Values estimated by a neural network for real and hypothetical materials

ML-r2SCAN + SOC run on GaAlSb2 [I-42d] finished: r2SCAN band gap with spin-orbit coupling = 0.92 eV
ML-r2SCAN + SOC run on ordered Cs0.5Li0.5MnBr4 [P-3, #147] finished: r2SCAN band gap with spin-orbit coupling = 0.44 eV